According to ML-HSE, Ca4B6O12Te (space group I-43m) has an ε∞ of 3.2.

At the ML-r²SCAN level, Sm12Sc15Ga5O48 (space group P63/mmc) shows an ε∞ of 4.2.

At the ML-HSE level, BaNa2InB6O8 (space group P-1) shows an ε∞ of 3.2.

According to ML-HSE, Si2OS3 (space group P-4n2) has an ε∞ of 3.8.

According to ML-HSE, Y3RhSe4S2 (space group P1) has an ε∞ of 8.

At the ML-HSE level, Rb3TlAg4P4S12 (space group P63mc) shows an ε∞ of 4.7.

According to ML-r2SCANh, ZnZrN2 (space group P3m1) has an ε∞ of 7.3.

According to ML-r²SCAN, Ca(BrO3)2·H2O (space group C2/c) has an ε∞ of 2.8.

According to ML-r2SCAN+U and HSE06, KLuMnWO6 (space group P21) has an ε∞ of 4.0.

At the ML-r²SCAN level, Mn4Te2SeS (space group Pm) shows an ε∞ of 7.0.

According to ML-r²SCAN, Na8Si7O18 (space group R-3m) has an ε∞ of 2.5.

At the ML-HSE level, Ba3SnGeTe6 (space group R3m) shows an ε∞ of 11.

At the ML-r²SCAN level, Rb2CaCdF6 (space group C2/m) shows an ε∞ of 2.2.

At the ML-r2SCANh level, Sr2CeNbO6 (space group P21/c) shows an ε∞ of 4.3.

At the ML-B3LYP level, Ac2LaN3 (space group C2/m) shows an ε∞ of 9.

At the ML-r2SCAN+U and HSE06 level, YTiO3 (space group P-1) shows an ε∞ of 4.5.